Estimates, from a fitted model

compound | ML-estimated thermal conductivity κ [W/(m K)]
Ti₂InRbO₆: 2.45
Ba3Dy6Y3TaO19: 1.53
CuSrSiO₄: 3.22
Al₀.₈₃B₀.₁₇N: 10.4
Zr₃MgSb₇ [Pnma]: 7.6
Zn₀.₉₆Fe₀.₀₄Se: 7.9
Pd₃Fe₄Ba₂S₁₄: 2.06
BeAl₁.₉₄Cr₀.₀₆O₄: 22.5
Se0.92Te0.08: 0.96
CdAl4Sb4S [R3m]: 4.62
SrRb₆S₄: 1.16
CrSnTe3: 1.20
Fe₂AgSe₃Cl [Fd3̄m]: 1.08
Cr₂BaN₂: 7.6
Nb₃Ti₂CsO₁₂: 1.63
Mn₀.₁Mg₀.₉F₂: 7.5
B2Sb: 79
Tl₄Tb₂Se₄S: 0.67
RbAgBr₂ [I4/mcm]: 0.482
Al₃ScSr₄O₁₀: 1.76
Li₂.₅Tl₂.₅AlS₄: 0.86
BaIn2GeS6: 0.82
SnCu₃P₇: 3.26
Li₂Fe₀.₀₆Y₀.₉₄LuF₈: 3.92